# A fitted model's guesses for known or invented materials

Formula; Space group; Case; Method; Remark; Result
ZnGa2SnAs4; No. 82; (130)-oriented surface; an ML model of the study of adsorption in HSE06 (starting from r2SCAN's structures); -; H adsorption energy (HSE06) -0.06 eV
amorphous Ga–Te–Se (34 at.% Ga, 36 at.% Te and 30 at.% Se); -; -; an ML model of a learned potential; -; dens. 4.92 g/cm^3
Pb(001) bonded to W2C(111); -; -; ML-r2SCAN+rVV10; this method failed a lab check; separation work 1.97 J/m2
orthorhombic YF3(010)/β-Li3Sb(110), fit 2; -; -; ML-r2SCAN+rVV10; this method failed a lab check; ideal work of separation (W_sep) 0.73 J/m2
amorphous Hf64Lu20La11Ta5 oxide; -; -; ML-r2SCAN+rVV10; a learned potential made the glass; ΔE_f -3.74 eV atom⁻¹
SrSnO; No. 123; -; ML-r2SCAN; -; intrinsic resistivity at 300 K 25.3 uOhm cm
body-centered cubic Nb(110)/cubic InP(110); -; -; ML-r2SCAN+rVV10; this method failed a lab check; ideal work of separation (W_sep) 2.80 J/m2
SrIrNi2; No. 63; (010)-oriented surface; ML-RPBE; -; ΔE_O (RPBE) -0.60 eV
ClAuSn2Rh4; No. 31; -; ML-r2SCAN+rVV10; -; ΔE_f -0.28 eV atom⁻¹
ordered SrIn0.5Al1.5; No. 8; (001)-oriented surface; ML-r2SCAN; -; electron work function 2.86 eV
Al3Mg; No. 2; -; ML-r2SCAN; -; predicted bandgap energy 0.00 eV
La3Mg2Ag3; No. 193; (10-11)-oriented surface; ML-r2SCAN; -; surface energy σ 0.90 J/m2
amorphous SiCaON (30.6 at.% Si, 11.3 at.% Ca, 29 at.% O and 29 at.% N); -; -; ML-r2SCAN+rVV10; a learned potential made the glass; elastic modulus (E) 125 GPa
K2In3Fe4F23; No. 164; -; ML-r2SCAN+U; -; shear modulus of elasticity 27.2 GPa
amorphous Ge–As–Sb–Te (37 at.% Ge, 16 at.% As, 4 at.% Sb and 43 at.% Te); -; -; ML-r2SCAN; a learned potential made the glass; static relative permittivity 27.1
ZnMnIn4S8; Cm; at 300 K; ML-r2SCAN; -; lattice thermal conductivity κ_l in the absence of isotopic disorder 5.3 W/m·K
La2AlNi2; No. 26; -; ML-r2SCAN; -; shear modulus of elasticity 20.5 GPa
amorphous C74H9Si12N5 at 2.643 g/cm³; -; -; ML-r2SCAN+rVV10; a learned potential made the glass; ΔE_f 0.39 eV atom⁻¹
La2Rh3Sn5; No. 72; (010)-oriented surface; ML-r2SCAN; -; electron work function 3.92 eV
RbCeTi2S6; No. 31; -; ML-r2SCAN+U; -; m_e* 1.27 m₀
W(110) bonded to Ni2B(101); -; -; ML-r2SCAN+rVV10; this method failed a lab check; separation work 5.22 J/m2
ZnO(10-10) with a CoSi overlayer; -; -; ML-r2SCAN with HSE06 band edges; this method failed a lab check; Schottky barrier to the conduction band -0.11 eV
Ir3Zn; P63/mmc; (10-10) surface; ML-RPBE; -; ΔE_O (RPBE) 0.74 eV
Ca5CrN5; No. 57; substitutional germanium impurity at the nitrogen site (Ge_N); an ML model of the study of a defect (r2SCAN, against HSE06's band edges); further charges may be stable; defect formation energy for a midgap Fermi level, minimized over the allowed atomic chemical potentials 2.50 eV